Machine-learning estimates, not calculations

ML-r²SCAN+rVV10 run on CuMnAs(100)/NbSe2(0001) finished: work of separation = 1.1 J/m²
ML-r²SCAN+rVV10 run on In(101)/ZnGa2Te4(100) (remark: this method failed a lab check: work of separation) finished: work of separation = 0.62 J/m²
ML-r²SCAN+rVV10 run on C2/m Ti8Se3(001) on Fm-3m PrH2(110) finished: work of separation = 1.73 J/m²
ML-r²SCAN+rVV10 run on W2B(211)/Cs(110) finished: work of separation = 1 J/m²
ML-r²SCAN+rVV10 run on VNi3(001)/tetragonal BaTiO3(100) (remark: this method failed a lab check: work of separation) finished: work of separation = 2.67 J/m²
ML-r²SCAN+rVV10 run on TiB(101)/tetragonal YSi2(101) finished: work of separation = 3.87 J/m²
ML-r²SCAN+rVV10 run on Au(110)/InP(100) (remark: this method failed a lab check: work of separation) finished: work of separation = 2.13 J/m²
ML-r²SCAN+rVV10 run on Gd3BiO3(20-1)/As2Te3(100) finished: work of separation = 1.2 J/m²
ML-r²SCAN+rVV10 run on Pm-3m BaMoO3(110) on Fm-3m Pt(100) finished: work of separation = 2.02 J/m²
ML-r²SCAN+rVV10 run on VTc(100)/Fe(110) finished: work of separation = 5.31 J/m²
ML-r²SCAN+rVV10 run on HfRu(110)/Pd3Sn(110) finished: work of separation = 3.93 J/m²
ML-r²SCAN+rVV10 run on VN(100)/Co2MnAl(100) finished: work of separation = 4.4 J/m²
ML-r²SCAN+rVV10 run on P213 CoSi(110) on P21/m HfSe3(001) (remark: this method failed a lab check: work of separation) finished: work of separation = 0.72 J/m²
ML-r²SCAN+rVV10 run on CoAl(110)/TaN-terminated ε-TaN-structured TaN(0001) interface (remark: this method has passed no lab check, and failed one on pairs that react) finished: work of separation = 2.65 J/m²
ML-r²SCAN+rVV10 run on P4/nmm Bi2OS2(001) on Fm-3m CaSe(100) finished: work of separation = 0.36 J/m²
ML-r²SCAN+rVV10 run on Ni3Si(100)/TaSi2(10-10) finished: work of separation = 4.8 J/m²